formula, method, remark, formation energy E_f [eV atom⁻¹]
amorphous P0.54W0.31Hf0.15O1.032N1.032, ML-r²SCAN+rVV10, a learned potential made the glass, -1.7